Estimated by a model fitted to DFT

gallium arsenide (GaAs), Si_Ga-Ta_Ga pair
functional: ML-predicted hybrid DFT (HSE06)
E_bind for Si_Ga^{+1} + Ta_Ga^{+2} ⇌ (Si_Ga-Ta_Ga)^{+3} (energy released on pairing): -0.58 eV

silicon (Si), Ag_Si-C_i pair
functional: ML-estimated hybrid DFT (HSE06)
E_bind for neutral pair from neutral constituents (energy released on pairing): 1.44 eV

2H-MoS2 (P63/mmc), Al on Mo's site next to Ge on Mo's site
functional: surrogate hybrid DFT (HSE06)
E_bind for Al_Mo^{-2} + Ge_Mo^{-1} ⇌ (Al_Mo-Ge_Mo)^{-3} (energy released on pairing): -0.3 eV

monoclinic hafnia (P2_1/c), Si_Hf-Te_O pair
functional: ML-predicted hybrid DFT (HSE06)
E_bind for Si_Hf^{0} + Te_O^{+6} ⇌ (Si_Hf-Te_O)^{+6} (energy released on pairing): 2.97 eV

gallium phosphide (GaP), S_P-V_P pair
functional: ML-estimated hybrid DFT (HSE06)
E_bind for S_P^{+1} + V_P^{-2} ⇌ (S_P-V_P)^{-1} (energy released on pairing): 0.97 eV

cubic yttria, F_O-S_O pair
functional: ML-estimated hybrid DFT (HSE06)
E_bind for F_O^{+1} + S_O^{+4} ⇌ (F_O-S_O)^{+5} (energy released on pairing): -0.87 eV

4H-silicon carbide (P6_3mc), C_Si-Mo_Si pair
functional: surrogate hybrid DFT (HSE06)
E_bind for C_Si^{0} + Mo_Si^{+2} ⇌ (C_Si-Mo_Si)^{+2} (energy released on pairing): 0.18 eV

monoclinic zirconium dioxide, P_O-Cu_i pair
functional: estimated hybrid DFT (HSE06)
E_bind for P_O^{-1} + Cu_i^{+2} ⇌ (P_O-Cu_i)^{+1} (energy released on pairing): 1.2 eV

bixbyite indium(III) oxide, W_In-V_O pair
functional: ML-estimated hybrid DFT (HSE06)
E_bind for W_In^{+3} + V_O^{+2} ⇌ (W_In-V_O)^{+5} (energy released on pairing): -1.79 eV

BN (F-43m), S on N's site next to Zn on B's site
functional: ML-estimated hybrid DFT (HSE06)
E_bind for Fermi level at the valence band maximum (energy released on pairing): 0.17 eV

wurtzite GaN (P63mc), C on Ga's site next to Zr on Ga's site
functional: estimated hybrid DFT (HSE06)
E_bind for C_Ga^{+1} + Zr_Ga^{+1} ⇌ (C_Ga-Zr_Ga)^{+2} (energy released on pairing): 0.04 eV

HfZrO4 (Pc), Ge on Hf's site next to Ge on Hf's site, an ordered alloy
functional: surrogate hybrid DFT (HSE06)
E_bind for neutral pair from neutral constituents (energy released on pairing): 0.37 eV

hexagonal lanthana (P-3m1), Be_La-H_i pair
functional: surrogate hybrid DFT (HSE06)
E_bind for Fermi level in the middle of the gap (energy released on pairing): 1.01 eV

zinc blende SiGe (F-43m), F_Ge-O_i pair, ordered arrangement of the alloy atoms
functional: estimated hybrid DFT (HSE06)
E_bind for F_Ge^{+1} + O_i^{0} ⇌ (F_Ge-O_i)^{+1} (energy released on pairing): 1.38 eV

β-gallium(III) oxide (C2/m), Sc_Ga-Ga_i pair
functional: surrogate hybrid DFT (HSE06)
E_bind for Sc_Ga^{0} + Ga_i^{+1} ⇌ (Sc_Ga-Ga_i)^{+1} (energy released on pairing): 0.22 eV

α-aluminum oxide, Sn_Al-Sn_Al pair
functional: ML-hybrid DFT (HSE06)
E_bind for Fermi level in the middle of the gap (energy released on pairing): -0.47 eV